Calculated results with some random noise added

Compound & Space group & Case & Theory & Remark & Result \\
\hline
wurtzite GaN & - & complex of one Fe atom in place of a host Ga atom and substitutional P on the N site at nearest-neighbour separation & approximate HSE06 & - & neutral-state association energy 0.3 eV \\
C & Fd-3m & extra C atom between lattice sites next to the S-on-C substitution & approximate HSE06 & the host may rearrange around S_C–C_i(-1) & binding energy (positive if they attract) (Fermi level at the conduction band's bottom) 5.42 eV \\
Al2O3 & C2/m & migration of interstitial Mn, θ-phase, charge 0, unpaired electrons: 3 & approximate r2SCAN & - & kinetic barrier to long-range diffusion (along [0 1 0]) 0.12 eV \\
4H-SiC & - & complex of F at a C site and a F_i interstitial & approximate HSE06 & - & E_C − ε(+1/0) 0.6 eV \\